Source of all values: a machine-learned model estimating the named method's output, not calculations or measurements. Some random noise has been added.

Evaluating the relaxed work of separation (impurity left on the energetically preferred surface) for the Nb(110)/HfSiO4(101) stack with B at a dose of 1.3e15 cm^-2 between the layers (remark: this method failed a lab check: a work of adhesion's change between two substrates) with estimated r2SCAN+rVV10 gives about 1.3 J/m^2.
Property: relaxed adhesion energy (work per area to split the interface, minimized over which surface keeps the impurity); system: a layer of K(110) on a substrate of Ta-terminated tungsten carbide-type TaN(0001) with 12.6 atoms of S per square nanometre sandwiched between them (remark: not checked against measurements); estimated DFT (r2SCAN) value: 1.3 J/m^2.
Estimated r2SCAN+rVV10 puts the separation energy per unit area (after relaxation, impurity kept on the side that minimizes the energy) for the NiAl(110)/LaAlO3(10-10) junction incorporating N impurities at 3.6e14 cm⁻² (remark: this method failed a lab check: a work of adhesion's change between two substrates) at 1.3 J/m^2.
For a layer of Cu(001) on a substrate of Mo2C(111) with N impurities at 8.2e14 cm⁻² sandwiched between them (remark: this method has passed no lab check, and failed one on pairs that react), the estimated r2SCAN+rVV10 relaxed work of separation (cost per unit area of detaching the film, with the impurity on the more favourable face) is about 2.34 J/m^2.
We report the estimated r2SCAN+rVV10 relaxed separation work for the Cu(111)/Hf-terminated HfB2(0001) stack with 2.6 atoms of N per square nanometre between the layers (remark: this method has passed no lab check, and failed one on pairs that react) as about 3.5 J/m^2.
Density functional theory with estimated r2SCAN+rVV10 puts the relaxed work of separation for NbN(001) coated with NiAl(110), with S at 8.6 atoms per nm² at the boundary (remark: this method has passed no lab check, and failed one on pairs that react) at 1.7 J/m^2.
What does estimated r2SCAN+rVV10 give for the work of adhesion (energy per area to part the interface into relaxed surfaces, leaving the impurity where the energy is lower) of Ta(110) on AlF3(10-10) with 3.3 atoms of B per square nanometre trapped beneath the film (remark: this method failed a lab check: a work of adhesion's change between two substrates)? 1.02 J/m^2.
Our estimated r2SCAN+rVV10 estimate of the interfacial work of separation (both surfaces relaxed, impurity retained by the one that binds it more strongly) for LaInO3(100) covered first with 2.1e14 H atoms per square centimetre and then with Ni(111) (remark: this method failed a lab check: a work of adhesion's change between two substrates) is 1.9 J/m^2.
Our estimated DFT (r2SCAN) estimate of the work of adhesion (energy per area to part the interface into relaxed surfaces, leaving the impurity where the energy is lower) for Nb(110) on HfSi(210) with H at 2/3 monolayer coverage trapped beneath the film (remark: not checked against measurements) is about 3.0 J/m^2.
Our estimated r2SCAN+rVV10 estimate of the relaxed separation work (lower of the values for leaving the impurity on the film or on the substrate) for Pd(111) bonded to polar orthorhombic hafnia-type ZrO2(210) with 6.0e14 Cl atoms per square centimetre in between (remark: this method failed a lab check: a work of adhesion's change between two substrates) is 0.39 J/m^2.
For the Sn(100)/Mo2N(101) interface after the addition of Al at a coverage of 3/4 ML (remark: this method has passed no lab check, and failed one on pairs that react), the relaxed work of separation expected from estimated r2SCAN+rVV10 is 1.9 J/m^2.
Result for the interface between Be(0001) and NiSi2(110) containing Ti impurities at 4.9e14 cm⁻² (remark: this method has passed no lab check, and failed one on pairs that react), estimated r2SCAN+rVV10 level, impurity-modified work of separation: 2.40 J/m^2.
In this work, the separation energy per unit area (after relaxation, impurity kept on the side that minimizes the energy) for baddeleyite-type ZrO2(001) coated with In(101), with an amount of N equivalent to 1/4 ML at the boundary (remark: this method failed a lab check: a work of adhesion's change between two substrates) at the estimated r2SCAN+rVV10 level is about 0.80 J/m^2.
With exchange and correlation described by estimated r2SCAN+rVV10, the relaxed work of adhesion for TiAl(101) on Pd-terminated PdCoO2(0001) with O at a dose of 2.9e14 cm^-2 trapped beneath the film (remark: this method has passed no lab check, and failed one on pairs that react) is 5.20 J/m^2.
For Ti-terminated Ti2SnC(0001) covered first with F at 0.86 monolayer coverage and then with Sb(0001) (remark: this method has passed no lab check, and failed one on pairs that react), the impurity-modified work of separation at the estimated r2SCAN+rVV10 level of theory is about 1.15 J/m^2.
For Zn(0001) on TaB(111) with 0.50 ML of C between them (remark: not checked against measurements), we find the estimated DFT (r2SCAN) work of separation (relaxed, with the impurity staying on whichever surface gives the lower energy) to be 1.1 J/m^2.
